Estimates, from a fitted model

# ML-estimated volume modulus [GPa]; ML-estimated ΔH_f [eV per atom]; ML-estimated characteristic Debye temperature [K]
DySbSe4 46, -1.0, 193
Zn5La8Si4Se15S10 60, -1.6, 255
InVTiC 160, -0.57, 485
Bi2Mn2Sr 37, -0.38, 185
PbIn2Se4 42, -0.59, 183
NiSr2O2Br2 49, -2.3, 249
K1.59Na0.41MgC2O6 55, -2.1, 455
ErH1.52Si0.38 90, -0.73, 399
Mn2.43Fe0.47Ca0.1152Co0.0048Al1.98Si3O12 180, -2.9, 725
Ca0.75Eu0.25B6 150, -0.46, 769
Pd3CaSr6NaF21 67, -3.4, 334
Sr0.94Ba0.06ClF (space group P4/nmm, tetragonal) 53, -3.6, 304
KV4As12 80, -0.35, 321
Fe2Zr3Sr2O11 160, -3.1, 511
ScK2Ge4O10F (space group I4/m, tetragonal) 71, -2.4, 411
Nb20Nd3 130, 0.01, 235
EuC5.98Al0.02 120, -0.14, 450
Tb0.9Ba0.1Se 73, -2.1, 226
Ba2CaTl2Ni2O8 110, -1.9, 302
ZrSr2O4 130, -3.5, 487
Hf3Ge0.4Si0.6C2 190, -1.0, 440
ZnSO3 52, -1.5, 363
Mn3Sm2Ge3O12 130, -2.5, 445
MnYCl3 (space group P4mm, tetragonal) 28, -2.0, 225